- AlBiS6Y2(100) (P2_1/m), from the bulk band edges: ML-r²SCAN+rVV10 E_vac − E_VBM 5.58 eV
- BaIn2HfF8 (P2/m), (001) surface, from the bulk band edges: ML-HSE E_vac − E_VBM 5.28 eV
- EuSc2O4Br (P4/mmm), (102) surface, from the bulk band edges: ML-HSE E_vac − E_VBM 6.74 eV
- BeF4Mg(010) (P2_1/c), from the bulk band edges: ML-HSE E_vac − E_VBM 11.15 eV
- AsS4Y(010) (P-1), from the bulk band edges: ML-r²SCAN+rVV10 E_vac − E_VBM 6.72 eV
- CaSb2SrZn(100) (Cmc2_1), from the bulk band edges: ML-r²SCAN+rVV10 E_vac − E_VBM 3.79 eV
- dilithium chromate(113) (Pnma), from the bulk band edges: ML-HSE E_vac − E_VBM 8.82 eV
- As2CaMg2(21-30) (P-3m1), from the bulk band edges: ML-HSE E_vac − E_VBM 4.18 eV
- AlCa3S8ScSi(10-1) (P2_1/m), from the bulk band edges: ML-HSE E_vac − E_VBM 5.95 eV
- nickel(II) selenate(120) (P2_1/m), from the bulk band edges: ML-HSE E_vac − E_VBM 9.43 eV
- HfP2S7(100) (Fddd), from the bulk band edges: ML-r²SCAN+rVV10 E_vac − E_VBM 6.53 eV
- As2BaO2(101) (I4_1/amd), from the bulk band edges: ML-HSE E_vac − E_VBM 4.26 eV
- Br5H4In4N(110) (Cmm2), from the bulk band edges: ML-r²SCAN+rVV10 E_vac − E_VBM 5.40 eV
- SSb2Te4(100) (Pbam), from the bulk band edges: ML-HSE E_vac − E_VBM 4.95 eV
- caesium tetrafluoroberyllate(210) (Pnma), from the bulk band edges: ML-HSE E_vac − E_VBM 8.94 eV
- C4O4Ti(100) (I4/mcm), from the bulk band edges: ML-r²SCAN E_vac − E_VBM 6.05 eV
- ordered BaSe0.5Te0.5(21-34) (R-3m), from the bulk band edges: ML-r²SCAN+rVV10 E_vac − E_VBM 4.60 eV
- RbNa2GaO3 (Cmcm), (112) surface, from the bulk band edges: ML-r²SCAN+U E_vac − E_VBM 4.07 eV
- AgAsO4Sr(111) (P2_1/m), from the bulk band edges: ML-r²SCAN E_vac − E_VBM 6.01 eV
- HfLu2S6Sn(01-15) (R3), from the bulk band edges: ML-r²SCAN+rVV10 E_vac − E_VBM 5.58 eV
- LiS2Sb(4-1-32) (R-3), from the bulk band edges: ML-r²SCAN E_vac − E_VBM 5.50 eV
- EuI3K(001) (Cmcm), from the bulk band edges: ML-HSE E_vac − E_VBM 5.15 eV
- AsInNiPS6(010) (Cc), from the bulk band edges: ML-r²SCAN+rVV10 E_vac − E_VBM 5.97 eV
- MgSiAs2 (I-42d), (101) surface, from the bulk band edges: ML-HSE E_vac − E_VBM 4.91 eV
- Ca2Cd3S4Te(100) (I-4m2), from the bulk band edges: ML-r²SCAN+rVV10 E_vac − E_VBM 5.04 eV
- FePSe(100) (P2_1/c), from the bulk band edges: ML-r²SCAN E_vac − E_VBM 5.32 eV
- silicon(IV) fluoride(211) (I4_1/a), from the bulk band edges: ML-HSE E_vac − E_VBM 11.83 eV
- Pb2Bi2Po2S3 (P-3m1), (10-11) surface, from the bulk band edges: ML-HSE E_vac − E_VBM 4.75 eV
- rubidium hexachloroantimonate(V) (C2/c), (110) surface, from the bulk band edges: ML-r²SCAN+rVV10 E_vac − E_VBM 7.83 eV
- C13H15N2O5PS(113) (P-1), from the bulk band edges: ML-HSE E_vac − E_VBM 6.38 eV
- TlCu3S2 (P-3m1), (0001) surface, from the bulk band edges: ML-HSE E_vac − E_VBM 4.67 eV
- ZnBeWMoN4 (R3m), (11-20) surface, from the bulk band edges: ML-HSE E_vac − E_VBM 4.11 eV